Task: estimate the ML-r2SCAN+rVV10 result for Rb₂Ag₂ZrSe₃S [P1].
Answer: average electron effective mass 0.42 m₀